# Estimates from a network trained on simulations for materials that may not exist (not simulated directly)

ML-r2SCAN+rVV10 run on Mg5CdS3O3 (P-1), (1-11) surface finished: surface energy per unit area = 0.82 J m-2